Approximate values from a learned model for real and hypothetical materials

LuAl3O6 (space group C2/c), O migration by the vacancy mechanism, charge: -2, path: the easiest / ML-r²SCAN on a learned potential's paths / migration energy barrier 0.93 eV
I4/m Ta4N5(100) on R3m InSe(0001) / ML-r²SCAN+rVV10 (remark: this method failed a lab check) / interface separation energy 0.93 J/m^2
tellurium (space group R-3m), isolated Ti solute atom / ML-r²SCAN+rVV10 / enthalpy of solution from the pure element -1.55 eV
Nb2PdSe5 (space group C2/m) / ML-r²SCAN / plasma frequency ωp 1.26 eV